Estimates, from a fitted model

Columns: ML-estimated band gap [electron-volts]; ML-estimated modulus of compression [gigapascals]; ML-estimated formation enthalpy [eV/atom]
TaRbSO4F2 (Pna2_1, #33): 4.38 22.5 -2.48
Fe(ClO$_3$)$_2$: 3.11 20.3 -0.37
ZrNBr0.06Cl0.94: 2.79 45.7 -2.08
CsDy$_2$Cu$_3$S$_{4.9}$O$_{0.1}$: 2.08 59 -1.45
MnNi$_2$GeS$_4$: 1.33 76 -0.61
Dy0.99Er0.01TaO4: 5.04 174 -3.56
ErTlHg$_2$Te$_4$: 0.84 29.4 -0.61
Tl$_3$AgSi$_3$Se$_8$: 1.83 24.7 -0.50
Cd$_{0.13}$Hg$_{0.87}$Te: 0.14 43.2 -0.20
MnSeS: 1.67 60 -0.66
Li$_{0.33}$Ag$_{0.67}$AsSe$_2$: 1.51 31.1 -0.29
In$_4$Sn$_{0.3}$Ge$_{0.7}$S$_4$: 1.78 36.3 -0.60
Ti$_5$SeO$_8$: 0.66 161 -3.04
AgInO0.8Se1.2: 1.17 62 -0.77
KTa$_3$(SO$_6$)$_2$: 4.01 59 -2.39
Ba$_2$V$_2$CuO$_8$: 2.12 68 -2.64
TiMn$_{0.76}$Ni$_{0.24}$O$_3$: 2.12 173 -2.75
CaCdSO: 3.14 72 -1.98
Ba$_3$EuLuS$_6$: 1.92 55 -2.36
EuLi0.75K0.25Sb: 0.68 31.3 -1.05
GaMnS$_3$: 2.15 46.4 -0.92
CuGa$_{0.82}$In$_{0.18}$S$_2$: 2.21 85 -0.71
MnC2Cl1.9F0.1N2: 4.43 17.7 -0.36
MgSb: 0.73 42.1 -0.37
SrSn(AsO$_4$)$_2$: 4.00 58 -1.99
Ba$_4$LiInSe$_6$: 2.52 40.4 -1.89
Sr$_3$MgGe$_{0.9}$Sn$_{0.1}$N$_4$: 2.32 89 -0.87
Ba0.3Eu0.7Te (Fm-3m): 2.14 36.0 -1.98
CuIn$_2$NaSe$_4$ (I$\bar{4}$2d, tetragonal): 1.29 40.2 -0.70
GeBiTe$_3$: 0.15 34.9 -0.18
K$_3$Al$_3$Ge$_7$Se$_{20}$: 2.40 23.9 -0.72
Dy(AlS$_2$)$_3$: 2.90 57 -1.60